non-crystalline AlO₁.₀₉₁N₀.₂₇₃ by ML-r²SCAN (remark: a learned potential made the glass) -> formation energy per atom -2.68 eV atom⁻¹